yeah In3NaS2Te3 has an ML-estimated thermal expansion coefficient α of 11 10⁻⁶/K
yeah Ge6N11Y3 has an ML-estimated thermal expansion coefficient α of 0.2 10⁻⁶/K
yeah CuGa2O4 has an ML-estimated thermal expansion coefficient α of 7.0 10⁻⁶/K